| formula | functional | remark | result |
|---|---|---|---|
| melt-quenched amorphous Zr0.89Nb0.11O1.495N0.374 | ML-r2SCAN+rVV10 | a learned potential made the glass | modulus of elasticity in tension 144 GPa |
| Re in Cu at 500 K | ML-DFT (r2SCAN) | - | free energy of grain boundary segregation -0.26 eV |